Output of a DFT surrogate (not calculations):

With ML-r²SCAN, we obtain for Ca2Pd4Ge3Ga [P-4m2] a Drude plasma frequency of 5.06 eV. Calculations on Mg11V4In9 [Cmmm] with ML-r²SCAN yield a Drude plasma frequency of 2.62 eV. With ML-r²SCAN, we obtain for LaMo2C6 [Immm] a Drude plasma frequency of 3.70 eV. Calculations on Ru3Ge [P63/mmc] with ML-r²SCAN yield a Drude plasma frequency of 4.53 eV. Calculations on CaSiN3 [Cmcm] with ML-r²SCAN yield a Drude plasma frequency of 2.62 eV. Calculations on NaSrMgRh [Cmmm] with ML-r²SCAN yield a Drude plasma frequency of 3.58 eV. Calculations on Y2Fe5Co6Os6 [P3m1] with ML-r²SCAN yield a Drude plasma frequency of 2.23 eV. Calculations on La2Au2SnGe [P4/mmm] with ML-r²SCAN yield a Drude plasma frequency of 3.56 eV.